All values below are estimates from a machine-learned model of what the named method would give, not calculations or measurements. Some random noise has been added.

For W(110) bonded to AlF3(01-12) (rhombohedral trifluoride structure) with Si at 2.8 atoms per nm² in between (remark: not checked against measurements), the impurity-modified work of separation expected from ML-DFT (r2SCAN) is 0.2 J/m2.
Evaluating the relaxed interfacial work of separation for the In(101)/ZrC(001) (rock salt structure) junction incorporating O at an areal density of 11.8 nm^-2 (remark: this method has passed no lab check, and failed one on pairs that react) with ML-r2SCAN+rVV10 gives 1.4 J/m2.
Note that the ML-DFT (r2SCAN) relaxed film-substrate work of separation for the TiN(001)-on-SiO2(0001) (quartz structure) interface carrying H at a coverage of 1/3 ML (remark: not checked against measurements) is about 0.16 J/m2.
We report the ML-DFT (r2SCAN) interfacial work of separation for NiAl(110) in contact with WB(110) (α-MoB structure) across an interface containing 8.9e14 atoms/cm² of B (remark: not checked against measurements) as about 2.8 J/m2.
In the case of the Rh(001)/ScPO4(100) (zircon structure) interface after the addition of N at a dose of 7.0e14 cm^-2 (remark: this method failed a lab check: a work of adhesion's change between two substrates), the relaxed work of adhesion from ML-r2SCAN+rVV10 is 0.79 J/m2.
The ML-DFT (r2SCAN) functional places the relaxed work of adhesion for a layer of Cu(111) on a substrate of LaScO3(100) (orthorhombic perovskite structure) with 5.1 atoms/nm² of C sandwiched between them (remark: not checked against measurements) at 0.96 J/m2.
Modelling Pd-terminated PdCoO2(0001) (delafossite structure) coated with Au(111), with a sheet density of 4.2e14 O atoms per cm² at the boundary (remark: not checked against measurements) with ML-DFT (r2SCAN), one finds that the work of separation (relaxed, with the impurity staying on whichever surface gives the lower energy) is 1.4 J/m2.
The table lists the ML-DFT (r2SCAN) work of separation after relaxation for an interface holding 0.58 ML of B between Tl(0001) and KBr(001) (rock salt structure) (remark: not checked against measurements) as about 0.0 J/m2.
Entry for K(110) on TiN(110) (rock salt structure) with B at a dose of 1.2e15 cm^-2 between them (remark: this method has passed no lab check, and failed one on pairs that react): ML-r2SCAN+rVV10 work of separation = about 1.5 J/m2.
For the interfacial work of separation (both surfaces relaxed, impurity retained by the one that binds it more strongly) for the Pt(001)/PtCoO2(01-12) (delafossite structure) stack with C at 0.44 monolayer coverage between the layers (remark: this method has passed no lab check, and failed one on pairs that react), the ML-r2SCAN+rVV10 value is 2.0 J/m2.
The interfacial work of separation for RuAl(110) in contact with In2O3(110) (bixbyite structure) across an interface containing O impurities at 5.5e14 cm⁻² (remark: this method failed a lab check: a work of adhesion's change between two substrates), according to ML-r2SCAN+rVV10, is 1.6 J/m2.
